Surrogate-model predictions

crystal  system  theory  result
monoclinic hafnium oxide  migration of the N<sub>O</sub>–v<sub>O</sub> pair, q = +1  ML-predicted r²SCAN  migration barrier 2.27 eV
4H-silicon carbide  complex formed by interstitial N and a Sc-for-Si substitution  ML-predicted HSE  binding energy (positive if they attract) (Sc_Si(-1) + N_i(-1) → Sc_Si–N_i(-2)) 0.16 eV